ML estimates for known or invented materials:

With ML-HSE06 with spin–orbit coupling, we obtain for the In<sub>0.1875</sub>Ga<sub>0.8125</sub>As<sub>0.5625</sub>P<sub>0.4375</sub>/Al<sub>0.9375</sub>Ga<sub>0.0625</sub>As<sub>0.5625</sub>P<sub>0.4375</sub> heterojunction (substrate: GaAs(001)) an estimated band gap E<sub>g</sub> of Al<sub>0.9375</sub>Ga<sub>0.0625</sub>As<sub>0.5625</sub>P<sub>0.4375</sub> of 1.9 eV.
With ML-r2SCAN meta-GGA, we obtain for cubic Sr<sub>4</sub>B<sub>2</sub>N<sub>4</sub>O (Pm-3) a phonon band centre of 394 cm⁻¹.